Estimated by a model fitted to DFT

Within ML-estimated HSE06, a nearest-neighbor pair of titanium at a hafnium site and calcium replacing a hafnium atom in HfZrO4 (Pc) (an ordered alloy) is found to have a binding energy for Ca_Hf(0) + Ti_Hf(+1) → Ca_Hf–Ti_Hf(+1) of 0.5 eV.

Within estimated HSE06, P substituting for O immediately neighbouring an interstitial Li atom in rock-salt MgO is found to have a binding energy (positive if they attract) (P_O(+5) + Li_i(+1) → P_O–Li_i(+6)) of -1.33 eV.

Hf on Al's site next to interstitial Cr in wurtzite AlN was studied in surrogate HSE06, where its neutral binding energy equals 1.29 eV.

Within ML-estimated HSE06, Al at a Zr site paired with In replacing a Zr atom in m-ZrO2 is found to have a binding energy associated with Al_Zr(+1) + In_Zr(0) → Al_Zr–In_Zr(+1) of 1.46 eV.

A complex of a F_O substitution and an extra, interstitial N atom in α-Al2O3 (R-3c) was studied in ML-predicted HSE06, where its energy lowering upon pairing, F_O(+1) + N_i(+1) → F_O–N_i(+2) equals -0.13 eV.

Interstitial Ni beside La at a Hf site in HfO2 (Pca21) was studied in ML-estimated HSE06, where its binding energy with the Fermi level at the conduction band's bottom equals 0.27 eV.

The Ta_Ga-Ni_i complex in β-Ga2O3 was studied in ML-estimated HSE06, where its charge-conserving binding energy for Ta_Ga(+2) + Ni_i(+1) → Ta_Ga–Ni_i(+3) equals -0.96 eV.

A nearest-neighbor pair of a Sc_In substitution and Sc on the In site in CuAu-I ordered InGaAs2 (P-4m2) (an ordered alloy) was studied in surrogate HSE06, where its binding energy (positive if they attract) (Fermi level at mid-gap) equals -0.03 eV.

Within ML-predicted HSE06, substitutional nitrogen on the oxygen sublattice next to tin substituting for zinc in wurtzite ZnO is found to have a binding energy of the +1 complex of 1.81 eV.

Within ML-HSE06, the first-neighbour pair formed by the H interstitial and one O atom in an interstitial position in hexagonal GaN is found to have a binding energy (positive if they attract) (Fermi level at the conduction band's bottom) of 1.36 eV.

A complex of a S_O substitution and a Zn_La substitution in A-La2O3 was studied in estimated HSE06, where its binding energy of the pair in charge state +1 equals 1.65 eV.

The first-neighbour pair formed by the Cl-on-P substitution and the Be-on-Ga substitution in zinc-blende GaP was studied in ML-predicted HSE06, where its binding energy (positive if they attract) (Be_Ga(-1) + Cl_P(+1) → Be_Ga–Cl_P(0)) equals 0.84 eV.

Within surrogate HSE06, a Li_i interstitial beside silicon on the arsenic site in zinc-blende GaAs is found to have a binding energy (positive if they attract) (Si_As(-1) + Li_i(+1) → Si_As–Li_i(0)) of 0.37 eV.

Within surrogate HSE06, Al on Si's site next to interstitial vanadium (V, which isn't a vacancy) in diamond cubic Si (Fd-3m) is found to have a pair binding energy (energy cost of separating the pair) for (Al_Si–vanadiumᵢ)• formed from Al_Si′ + vanadiumᵢ•• of 1.17 eV.

Within ML-HSE06, the nearest-neighbour configuration of Re at a site normally held by Mo and Nb on the Mo sublattice in 2H-MoS2 (P63/mmc) is found to have a binding energy (positive if they attract) (Nb_Mo(-1) + Re_Mo(0) → Nb_Mo–Re_Mo(-1)) of -0.07 eV.

Zinc at a germanium site beside substitutional tin on the germanium sublattice in germanium was studied in ML-predicted HSE06, where its binding energy of the -2 complex equals -0.08 eV.

The Ga_Ce-Sn_Ce complex in ceria (CeO2) (Fm-3m) was studied in estimated HSE06, where its complex binding energy, Ga_Ce(-1) + Sn_Ce(-1) → Ga_Ce–Sn_Ce(-2) equals 0.18 eV.

Within ML-HSE06, Li on the B site paired with a Sb_B substitution in BN (F-43m) is found to have a binding energy with pair and constituents neutral of 8.07 eV.

Within ML-estimated HSE06, the Be_In-Ni_In complex in bixbyite In2O3 is found to have a binding energy (positive if they attract) (Fermi level at the host's own trapped hole's level) of 0.55 eV.

Within ML-HSE06, the Na interstitial next to the C monovacancy in diamond is found to have a binding energy (attraction positive) for v_C(-2) + Na_i(+1) → v_C–Na_i(-1) of 6.62 eV.

Ba on the C site paired with C at a Si site in 4H-SiC (P63mc) was studied in ML-HSE06, where its pair binding energy (Ba_C(-1) + C_Si(0) → Ba_C–C_Si(-1)) equals 2.64 eV.

Within estimated HSE06, S at a site normally held by O adjacent to one Mn atom in an interstitial position in quartz-type GeO2 is found to have a neutral binding energy of 0.33 eV.

Within ML-predicted HSE06, Nb on Si's site next to Nb on Si's site in orthorhombic Si2N2O is found to have a binding energy (positive if they attract) (Nb_Si(0) + Nb_Si(+1) → Nb_Si–Nb_Si(+1)) of 0.54 eV.

H at an interstitial site and Be on the W sublattice on neighbouring sites in 2H-WSe2 was studied in estimated HSE06, where its charge-conserving binding energy for Be_W(-3) + H_i(0) → Be_W–H_i(-3) equals 1.53 eV.